Approximate values: calculated results with some random noise added.

The approximate r²SCAN with HSE06 band edges data give the hole barrier for a PtTe2/Ge(110) stack (remark: this method failed its lab check) as about -0.16 eV.
The approximate r²SCAN with HSE06 band edges prediction for the hole barrier of ZrGe on AlN(0001) (remark: this method failed its lab check) is about 2.92 eV.
Using approximate r²SCAN+rVV10 with HSE06 band edges, we find that the hole barrier for monoclinic Bi2Se3O10(110) contacted by orthorhombic YSi(010) (remark: this method failed a lab check: a barrier's change between two metals on one substrate) is 3.1 eV.
For a system consisting of ScSi on Si(001), with segregated B (remark: this method failed its lab check), the approximate r²SCAN with HSE06 band edges hole barrier is 0.94 eV.
Here the hole barrier for an a-Al0.8Nd0.2O1.5/GaN gate stack (remark: a learned potential made the glass; 4f levels left out) is given by approximate r²SCAN with hybrid band edges as about 1.87 eV.
In the case of orthorhombic K2Se3(010) contacted by cubic Ba3SnO(100) (remark: this method failed a lab check: a barrier's change between two metals on one substrate), the hole barrier from approximate r²SCAN+rVV10 with HSE06 band edges is 0.75 eV.
Method: approximate r²SCAN+rVV10 with HSE06 band edges; property: hole barrier; structure: trigonal Ge2As2Te5(0001) contacted by hexagonal Ti2AlC(0001) (remark: this method failed a lab check: a barrier's change between two metals on one substrate); value: about 0.29 eV.
In the case of LaS on AlN(0001) (remark: this method failed its lab check), the hole barrier from approximate r²SCAN with HSE06 band edges is about 4.5 eV.
Our approximate r²SCAN+rVV10 with HSE06 band edges estimate of the hole barrier for monolayer HfS2 supported on Nb2CS2 (remark: this method failed a lab check: a barrier's change between two contacts, against spectra) is 1.15 eV.
As for tetragonal BaSrTi2O6(100) [perovskite (110)] contacted by cubic AuZn(110) (remark: this method failed a lab check: a barrier's change between two metals on one substrate), the hole barrier with approximate r²SCAN+rVV10 with HSE06 band edges comes out at about 3.2 eV.
Method: approximate r²SCAN with HSE06 band edges; property: hole barrier; structure: NbGe2 on In2AsP(001) (remark: this method failed a lab check: a barrier's change between two contacts on one III–V crystal; this method failed a lab check: a barrier's change between two nitrides or other such compounds on Si or Ge); value: 0.57 eV.
Based on approximate r²SCAN+rVV10 with HSE06 band edges, the hole barrier for P63/mmc Zr(0001) on Pmc21 AlInN2(010) [wurtzite (10-10)] (remark: this method failed a lab check: a barrier's change between two metals on one substrate) is estimated at 1.33 eV.
